Estimates from a network trained on simulations for materials that may not exist:

At the ML-r²SCAN+rVV10 level, a monoclinic As2Te2S(0 0 1) slab (space group C2/m) (from the bulk band edges) shows a valence band maximum below the vacuum level of 4.84 eV.
According to ML-r2SCAN, the (311) surface of Sr2SiS4 (space group Fddd) (from the bulk band edges) has a valence band maximum below the vacuum level of 5.83 eV.
At the ML-HSE06 level, a monoclinic KScSi2O6(0 1 0) slab (space group C2/c) (from the bulk band edges) shows a valence band maximum below the vacuum level of 7.77 eV.
According to ML-r²SCAN+U, the (1 2 0) facet of orthorhombic Ni2RhO2(BO3) (space group Pbam) (from the bulk band edges) has a valence band maximum below the vacuum level of 5.43 eV.
According to ML-r2SCAN, the (131) surface of LiWSbO6 (space group Pbcn) (from the bulk band edges) has a valence band maximum below the vacuum level of 8.47 eV.
At the ML-HSE06 level, a tetragonal CaPbO2S(1 1 0) slab (space group P4mm) (from the bulk band edges) shows a valence band maximum below the vacuum level of 6.65 eV.
According to ML-r²SCAN+rVV10, a hexagonal Li4Ca(O2)3(10-10) slab (space group P-6c2) (from the bulk band edges) has a valence band maximum below the vacuum level of 4.09 eV.
According to ML-HSE06, the (10-11) surface of Tl3Pa2Cl9 (space group P63/mmc) (from the bulk band edges) has a valence band maximum below the vacuum level of 4.87 eV.
At the ML-r2SCAN level, the (10-1) surface of Y3TiPH18Ir4 (space group P1) (from the bulk band edges) shows a valence band maximum below the vacuum level of 4.41 eV.
At the ML-HSE06 level, a monoclinic C7H3IO4Pb(1 0 0) slab (space group P21/c) (from the bulk band edges) shows a valence band maximum below the vacuum level of 6.23 eV.
According to ML-r2SCAN, a monoclinic LiZnCoHg3S8(1 0 -1) slab (space group Cm) (from the bulk band edges) has a valence band maximum below the vacuum level of 5.61 eV.
According to ML-r2SCAN, a triclinic Li7BiCl10(1 -1 0) slab (space group P1) (from the bulk band edges) has a valence band maximum below the vacuum level of 7.09 eV.
At the ML-HSE06 level, the (0 1 0) facet of orthorhombic KZnPO4 (potassium zinc orthophosphate) (space group Pna21) (from the bulk band edges) shows a valence band maximum below the vacuum level of 7.43 eV.
At the ML-HSE06 level, a triclinic CsBi2Br7(1 -1 0) slab (space group P-1) (from the bulk band edges) shows a valence band maximum below the vacuum level of 7.18 eV.
According to ML-r²SCAN+U, a hexagonal YAl3In3GaO12(10-10) slab (space group P63/mmc) (from the bulk band edges) has a valence band maximum below the vacuum level of 6.46 eV.
According to ML-r2SCAN, the (10-11) surface of HgSb2O6 (space group P-31m) (from the bulk band edges) has a valence band maximum below the vacuum level of 7.87 eV.
According to ML-HSE06, the (11-2) surface of Ti2Ge3SiF18 (space group P-1) (from the bulk band edges) has a valence band maximum below the vacuum level of 9.33 eV.
At the ML-r²SCAN+rVV10 level, a cubic Be8Te7S(1 1 0) slab (space group F-43m) (from the bulk band edges) shows a valence band maximum below the vacuum level of 5.49 eV.
At the ML-HSE06 level, a monoclinic Rb2Sc2HfTe6(1 0 -1) slab (space group C2/m) (from the bulk band edges) shows a valence band maximum below the vacuum level of 4.62 eV.
According to ML-HSE06, the (301) surface of K2MnF4 (space group I4/mmm) (from the bulk band edges) has a valence band maximum below the vacuum level of 5.31 eV.
According to ML-HSE06, a rhombohedral Tl2HgNpBr6(2-1-13) slab (space group R3) (from the bulk band edges) has a valence band maximum below the vacuum level of 6.56 eV.
At the ML-r2SCAN level, an orthorhombic BaCuF5(0 1 1) slab (space group Immm) (from the bulk band edges) shows a valence band maximum below the vacuum level of 8.22 eV.
According to ML-r2SCAN, the (1 0 0) facet of monoclinic LaSe2 (lanthanum diselenide) (space group P21/c) (from the bulk band edges) has a valence band maximum below the vacuum level of 5.29 eV.
At the ML-HSE06 level, a rhombohedral YBiO3(0001) slab (space group R3c) (from the bulk band edges) shows a valence band maximum below the vacuum level of 5.38 eV.